Q: What does ML-hybrid DFT (HSE06) give for the point defect Snᵢ in MgSn₂O₅ (No. 63) (remark: further charges may be stable)?
A: The ε(+1/0) − E_v is 3.6 eV.

Task: estimate the ML-hybrid DFT (HSE06) result for the point defect Nb_Hf in Hf₃TiO₈ (No. 121) (remark: further charges may be stable).
Answer: ε(+1/0) − E_v 3.8 eV